Estimates from a network trained on simulations for materials that may not exist (not simulated directly).

With ML-r2SCAN+U, we obtain for Ag2O3F3 in P1 a CBM effective mass of 6.8 mₑ.
With ML-DFT (r2SCAN), we obtain for a pair of Ga_Mo and Mo_Ga antisite defects in GaCr₂Mo in P4₂/mmc (charge: 0) a site-exchange energy for two neighboring atoms of 1.16 eV.